Learned estimates of DFT results for materials that may not exist (not calculations)

compound & space group & method & interband contribution to ε$_{2}$ at 1.25 eV \\
\hline
Ti$_{4}$B$_{6}$Ir$_{2}$Se$_{3}$O$_{9}$ & C2/m & ML-r²SCAN & 6.2 \\